Predictions of a model fitted to DFT for real and hypothetical materials:

When a-Al0.71Si0.29OxNy (N/(N+O) = 0.17) is calculated with an ML model of a learned potential, the density is 2.8 g/cm³.

When a-Si0.44Mg0.42Ti0.14O1.58 is calculated with an ML model of a learned potential, the density is 2.8 g/cm³.

When a-Si0.84Al0.16OxNy (N/(N+O) = 0.09) is calculated with an ML model of a learned potential, the density is 2.3 g/cm³.

We ran an ML model of a learned potential on a-Si0.43Y0.36La0.21O1.715 and found that its density is 4.4 g/cm³.

We ran an ML model of a learned potential on a-Si0.69Y0.31OxNy (N/(N+O) = 0.34) and found that its density is 3.5 g/cm³.

We ran an ML model of a learned potential on amorphous Si47Sr31Al22 oxynitride with 14% N and found that its density is 3.3 g/cm³.

When amorphous Si63Sc19Mg18 oxide is calculated with an ML model of a learned potential, the density is 2.6 g/cm³.

We ran an ML model of a learned potential on a-Si0.95Sc0.05O1.975 and found that its density is 2.2 g/cm³.

When amorphous As49Ge10Se31S10 is calculated with an ML model of a learned potential, the density is 4.1 g/cm³.

We ran an ML model of a learned potential on a-Si0.67Mg0.33O1.67 and found that its density is 2.4 g/cm³.

When a-Ti0.67Y0.19Ta0.1Sc0.04O1.935 is calculated with an ML model of a learned potential, the density is 4.9 g/cm³.

When amorphous Ta48Si43Y9 oxide is calculated with an ML model of a learned potential, the density is 4.8 g/cm³.

We ran an ML model of a learned potential on a-Si0.59Sr0.21La0.2OxNy (N/(N+O) = 0.21) and found that its density is 3.9 g/cm³.

We ran an ML model of a learned potential on amorphous Sb92Mg8 oxide and found that its density is 4.3 g/cm³.

We ran an ML model of a learned potential on a-Ti0.66Y0.27Si0.07O1.865 and found that its density is 4.5 g/cm³.

When amorphous Si46Ta38Al16 oxynitride with 40% N is calculated with an ML model of a learned potential, the density is 5.0 g/cm³.